Surrogate-model predictions

Calculations on a vacant Si site next to a Fe-on-Hf substitution in HfSiO$_4$ (space group I4$_1$/amd) with estimated HSE06 (remark: shallow levels aren't counted) yield a transition level above valence band (-2/-4) of 3.43 eV.
Calculations on Nb on Si's site next to a vacancy of O in α-quartz SiO2 (space group P3221) with ML-predicted HSE06 (remark: shallow levels aren't counted) yield a transition level above valence band (+3/+1) of 1.67 eV.
With ML-predicted HSE06, we obtain for As on N's site next to Sr on Si's site in beta-Si3N4 (space group P63/m) (remark: shallow levels aren't counted) a transition level above valence band (+1/0) of 1.33 eV.
With ML-predicted HSE06, we obtain for Cu in an interstitial position next to a Ta-on-Hf substitution in HfO$_2$ (space group Pca2$_1$) (remark: shallow levels aren't counted) a transition level above valence band (-1/-2) of 5.12 eV.
With ML-HSE06, we obtain for C in an interstitial position next to a Zn-on-Si substitution in sinoite (Si$_2$N$_2$O) (remark: shallow levels aren't counted) a transition level above valence band (+1/0) of 1.11 eV.
Calculations on a vacant N site next to N on the B site in h-BN with ML-estimated HSE06 (remark: shallow levels aren't counted) yield a transition level above valence band (+1/0) of 2.68 eV.
Calculations on N in an interstitial position next to a La-on-Ga substitution in InGaZnO$_4$ (space group P2/m) (long-range-ordered alloy) with estimated HSE06 (remark: shallow levels aren't counted) yield a transition level above valence band (0/-1) of 2.16 eV.
Calculations on H in an interstitial position next to a W-on-Zn substitution in sphalerite (ZnS) with ML-HSE06 (remark: shallow levels aren't counted) yield a transition level above valence band (+1/0) of 2.2 eV.
With ML-predicted HSE06, we obtain for a Nb-on-In substitution next to a B-on-In substitution in bixbyite In$_2$O$_3$ (remark: shallow levels aren't counted) a transition level above valence band (+3/+2) of 0.15 eV.
With estimated HSE06, we obtain for As on Si's site next to interstitial Fe in diamond cubic Si (space group Fd-3m) (remark: shallow levels aren't counted) a transition level above valence band (+2/+1) of 0.29 eV.
With ML-HSE06, we obtain for a Li-on-Al substitution next to a Fe-on-Al substitution in α-Al$_2$O$_3$ (remark: shallow levels aren't counted) a transition level above valence band (-1/-2) of 2.14 eV.
Calculations on Ag on Zr's site next to Mg on Zr's site in monoclinic ZrO2 (space group P21/c) with ML-HSE06 (remark: shallow levels aren't counted) yield a transition level above valence band (-3/-4) of 2.34 eV.